Wherever a method is named below, the value is a machine-learned estimate of what it would give, not a calculation or measurement. Some random noise has been added.

Question: For the NbAl3/Si(001) heterointerface hosting the Ti interstitial (remark: an idealized interface), what is the best-site segregation energy (interface minus semiconductor interior) in surrogate r²SCAN? Answer: -1.8 eV.
For a system consisting of a single H interstitial at the interface of Ge(001) with an overlayer of TaMoN (remark: an idealized interface), the surrogate r²SCAN segregation energy (best interface site versus semiconductor bulk, negative values favour pile-up) is -1.7 eV.
For the Ag_i defect at the junction of amorphous Ti0.6Zn0.4O1.6 and SiGe(001) (remark: an idealized interface; a learned potential made the glass), surrogate r²SCAN gives the bulk-to-interface transfer energy (dopant energy at the best interface site minus that in the semiconductor) as about -1.7 eV.
Next is interstitial Ta at an interface site in the Nb3Ge/Si(111) stack (remark: an idealized interface), where surrogate r²SCAN puts the bulk-to-interface transfer energy (dopant energy at the best interface site minus that in the semiconductor) at -3.28 eV.
For the Sc/Ge(110) heterointerface hosting a single Ru interstitial (remark: an idealized interface), the segregation energy per atom (most stable interface position minus a position inside the semiconductor) at the surrogate r²SCAN level of theory is -2.9 eV.
